Td-WTe₂(001) on a perovskite CaSnO₃(100) substrate by ML-r2SCAN+rVV10 with HSE06 band edges (remark: this method failed a lab check) → electron barrier height 1.06 eV
L12 VRh₃(100) on a chalcopyrite-type CuPN₂(101) substrate by ML-r2SCAN+rVV10 with HSE06 band edges (remark: this method failed a lab check) → electron barrier height 1.90 eV
fcc Pt(110) on a cubic AlP(110) substrate by ML-r2SCAN+rVV10 with HSE06 band edges (remark: this method failed a lab check) → electron barrier height 0.89 eV
orthorhombic Hf₃AlN(010) on a tetragonal Ba₃TiS₅(001) substrate by ML-r2SCAN+rVV10 with HSE06 band edges (remark: this method failed a lab check) → electron barrier height 0.24 eV